Surrogate-model predictions

Calculations on a film of I4/mmm TiH2(112) on P-3m1 SrMg2N2(0001) with ML-estimated r²SCAN+rVV10 (remark: this method failed a lab check: work of separation) yield a work of separation of 2 J/m2.
Calculations on Fm-3m HfN(100) on Pnma BiF3(010) with ML-estimated r²SCAN+rVV10 (remark: this method failed a lab check: work of separation) yield a work of separation of 2.5 J/m2.